# Learned estimates of DFT results for real and hypothetical materials (not calculations)

Ba3V2N7 [Cmc21] was studied in ML-r2SCAN+U and HSE06, where its highest thickness coupling coefficient k_t² equals 5.0 %.

SnHf₈B₂O₁₉ [Ama2] was studied in ML-DFT-r2SCAN, where its highest thickness coupling coefficient k_t² equals 3.4 %.

CaIn(BO3)F [P-6] was studied in ML-DFT-r2SCAN, where its highest thickness coupling coefficient k_t² equals 0.4 %.

Within ML-r2SCAN and HSE06, Cd₃ZnNa₂As₁₂ [P2₁2₁2] is found to have a highest thickness coupling coefficient k_t² of 0.2 %.

Within ML-r2SCAN+U and HSE06, PdSnTeO₆ [P312] is found to have a highest thickness coupling coefficient k_t² of 0.2 %.

Within ML-DFT-r2SCAN, SnBa₂OF₆ [Cc] is found to have a highest thickness coupling coefficient k_t² of 0.7 %.

CoGaInF₆ [C2] was studied in ML-r2SCAN+U and HSE06, where its highest thickness coupling coefficient k_t² equals 0.4 %.

Within ML-r2SCAN+rVV10 and r2SCAN, SnZnAg₂SeS₃ [Cm] is found to have a highest thickness coupling coefficient k_t² of 1.1 %.

Mg₄OSe₂S [I-42m] was studied in ML-DFT-r2SCAN, where its highest thickness coupling coefficient k_t² equals 2.1 %.

ordered Mg₀.₅Cd₀.₅Se [P-6m2] was studied in ML-r2SCAN+rVV10 and r2SCAN, where its highest thickness coupling coefficient k_t² equals 1.5 %.

Ca₅OSe₄ [I4] was studied in ML-r2SCAN+rVV10 and r2SCAN, where its highest thickness coupling coefficient k_t² equals 2.0 %.

InAlCrF6 [C2] was studied in ML-r2SCAN+U and HSE06, where its highest thickness coupling coefficient k_t² equals 2.6 %.